Bi2O3 (P21/c, No. 14), tin on the bismuth site, under the most favorable growth conditions for the defect; ML-r2SCAN with HSE06 band edges (remark: further charges may be stable); defect formation energy E^f for a mid-gap Fermi level: 1.3 eV
AgMg2InO4 (Pmn21, No. 31); ML-r2SCAN; estimated bandgap: 1.0 eV
Ca3Al2P4 (C2/c), Al on P's site; ML-HSE06 (remark: further charges may be stable); ε(0/+1) − Ev: 0.6 eV
HfCoIn5 (P4/mmm, No. 123); ML-r2SCAN; bulk modulus B: 88 GPa
Rb2KZnCl5 (I4/mcm, No. 140); ML-r2SCAN+rVV10 (remark: without LO-TO splitting); highest-frequency Γ mode without LO–TO splitting: 314 cm^-1
K2W3O9(PtO3) (P31m), Pt and W on each other's sites, charge: 0; ML-r2SCAN; energy required to interchange two atoms on nearby lattice sites: 1.3 eV
amorphous Al2O3 with a MoSc metal gate; ML-r2SCAN (remark: a learned potential made the glass); unrelaxed interfacial separation energy per unit area: 3.8 J m-2
Hf5Ga3 on AlN(10-10); ML-r2SCAN with HSE06 band edges (remark: this method failed a lab check); n-type Schottky barrier height: 2.4 eV
film of tetragonal AlInP2(112) [zincblende (110)] on cubic Ge(110); ML-r2SCAN+rVV10 with HSE06 band edges; hole barrier from AlInP2 into Ge: -1.3 eV
Ga0.8125In0.1875As/AlSb0.5As0.5, coherently strained to (001)-oriented InP; ML-HSE06 + spin-orbit coupling (remark: this method failed a lab check); electron barrier from In0.1875Ga0.8125As into AlAs0.5Sb0.5: 0.8 eV
Ba impurity in Co at T = 650 K; ML-r2SCAN; grain-boundary segregation free energy ΔG_seg: -2.2 eV
Si0.07As0.49Te0.28S0.16 glass; ML-r2SCAN+D3 (remark: a learned potential made the glass); estimated E_gap (excl. tail states): 1.3 eV
Y2PtAl6Ge4(01-15) surface (R-3m, No. 166); ML-r2SCAN; work function Φ: 4.1 eV
amorphous In79Zn14W7 oxide; ML-r2SCAN (remark: a learned potential made the glass); DC dielectric constant: 17
PtSn4 on AlN(10-10); ML-r2SCAN with HSE06 band edges (remark: this method failed a lab check); n-type Schottky barrier height: 2.7 eV
CsScPuBr6 (P312); ML-r2SCAN+U (remark: without LO-TO splitting); highest-frequency Γ mode without LO–TO splitting: 236 cm^-1
InP/Cd0.3125Mg0.6875S0.3125Se0.6875, coherently strained to (001)-oriented InP; ML-HSE06 + spin-orbit coupling (remark: this method failed a lab check); hole barrier from InP into Cd0.3125Mg0.6875S0.3125Se0.6875: 1.1 eV
film of orthorhombic LaGaO3(001) on tetragonal MgAs4(100); ML-r2SCAN+rVV10 with HSE06 band edges; hole barrier from LaGaO3 into MgAs4: -3.0 eV
La3O4 (I4/mmm, No. 139); ML-r2SCAN; bulk modulus B: 113 GPa
Mo2IrCd6(001) surface (P42/mnm, No. 136); ML-r2SCAN; work function Φ: 3.9 eV
Ge0.23Se0.31S0.46 glass; ML-r2SCAN with HSE06's shift (remark: a learned potential made the glass; this method failed a lab check); estimated Tauc gap energy ET: 2.1 eV
Na3LaSi3As6 (P-1, No. 2); ML-r2SCAN+rVV10; direction-averaged coefficient of linear thermal expansion (CLTE) at 300 K: 17 ppm/°C
Ti-ended CaTiO3(010) (orthorhombic perovskite structure) with a Re(0001) overlayer; ML-r2SCAN+rVV10 with HSE06 band edges; n-type Schottky barrier height: 0.5 eV
Se2AuIr3As4 (Cm, No. 8); ML-r2SCAN; E_f: -0.4 eV atom⁻¹